Estimates, from a fitted model

Columns: ML-estimated energy gap [eV]; ML-estimated highest zone-center phonon frequency [cm⁻¹]; ML-estimated isotropic shear modulus [GPa]
NdCo3(BiO3)4 1.62, 670, 46.0
YCu2Bi2Se0.8C1.2O4 1.38, 1100, 30.4
AgYO2 3.69, 600, 33.6
Eu2GeW2S8 1.27, 450, 29.7
Mg3Bi0.995Sb0.995Te0.0075Se0.0025 0.23, 250, 14.9
Ge2Lu2NiO12Sr4 3.98, 810, 63
SnTe0.85S0.15 0.29, 110, 20.2
PrIn2.1Bi0.9S6 1.27, 330, 26.4
CoC1.92O0.08S2N2 3.01, 2300, 12.4
Gd6BiO11.76S0.24 3.61, 700, 57
Ag11As7.9P0.1 0.58, 240, 18.3
Ga2Se1.98S0.02O7 4.67, 900, 23.1
Cs2As2PdS6 1.69, 450, 7.6
WSe1.85Te0.15 1.51, 320, 36.9
TlH5C2Se 2.74, 3000, 6.6
YGeO3 4.89, 760, 56
CsErS0.12Se3.88 1.77, 290, 15.7
Ca0.9Sr0.1Te 3.57, 200, 25.8
Rb2TeBr5.48Cl0.52 2.04, 220, 7.4
Gd3MoO6N3 2.77, 1100, 48.5
S4Re4Si19 0.79, 510, 99
Y3Ge5N9O 3.29, 910, 81
BeSb 0.67, 450, 53
Ca3Al1.92Ga0.08P4 1.98, 440, 36.8
Ba2Ti4O9F2 3.20, 880, 56
SrIrSO2 1.01, 610, 48.5
Bi2SmO4F 2.58, 580, 41.1
K2Cd0.1Hg5.9S7 1.65, 330, 13.3
K2TeC2 2.97, 1500, 11.4
EuYO3 3.92, 590, 68
ScClO 5.73, 600, 28.0
Cd3AsN 0.14, 400, 35.0